Estimates for ideal, clean interfaces

## tetragonal Ti₅Si₄ (100) covered by cubic Mo₃Ge (111)
ML-estimated r²SCAN+rVV10 results
work of separation per unit area: 4.84 J m-2

## tetragonal ZnGeP₂ (100) covered by Ruddlesden-Popper Ca₃Ti₂O₇ (100)
ML-estimated r²SCAN+rVV10 results
work of separation per unit area: 1.09 J m-2

## hexagonal Tc (0001) covered by cubic ScAl₃ (110)
ML-estimated r²SCAN+rVV10 results
work of separation per unit area: 3.68 J m-2

## α-MoGe₂ (001) covered by cubic RuAl (100)
ML-estimated r²SCAN+rVV10 results
work of separation per unit area: 5.5 J m-2

## tetragonal FePd (001) covered by cubic MgAu (110)
ML-estimated r²SCAN+rVV10 results
work of separation per unit area: 2.96 J m-2

## Pm-3m Cu3Au(110) on Fd-3m LaPt2(100)
ML-estimated r²SCAN+rVV10 results
work of separation per unit area: 2.87 J m-2

## oP₁₀-CrB₄ (100) covered by tetragonal HfSiS (001)
ML-estimated r²SCAN+rVV10 results
work of separation per unit area: 2.35 J m-2

## Si-terminated W₅Si₃ (110) with a Tl (0001) overlayer
ML-estimated r²SCAN+rVV10 results
remark: this method has passed no lab check, and failed one on pairs that react
interface separation energy: 1.17 J m-2

## tetragonal ScPO₄ (110) covered by tetragonal YSi₂ (001)
ML-estimated r²SCAN+rVV10 results
remark: this method failed a lab check: work of separation
work of separation per unit area: 0.35 J m-2

## R-3m NaInS2(10-14) on Cc Cu2SnS3(010)
ML-estimated r²SCAN+rVV10 results
work of separation per unit area: 0.66 J m-2

## tetragonal ZrAl₃ (101) covered by orthorhombic IrGe (101)
ML-estimated r²SCAN+rVV10 results
work of separation per unit area: 3.38 J m-2

## orthorhombic Ca₂Si (011) covered by orthorhombic Gd₃NbO₇ (100)
ML-estimated r²SCAN+rVV10 results
work of separation per unit area: 1.95 J m-2

## monoclinic Pt₃Si (101̄) covered by hexagonal Hf (101̄1)
ML-estimated r²SCAN+rVV10 results
work of separation per unit area: 4.87 J m-2

## P42/mnm TiO2(101) on I41/amd NbBO4(110)
ML-estimated r²SCAN+rVV10 results
work of separation per unit area: 1.72 J m-2

## Cmcm ZrSi2(021) on P-6m2 LiPd(10-11)
ML-estimated r²SCAN+rVV10 results
work of separation per unit area: 2.66 J m-2

## CsCl-type NdCd (110) covered by B2 TbMg (100)
ML-estimated r²SCAN+rVV10 results
work of separation per unit area: 1.96 J m-2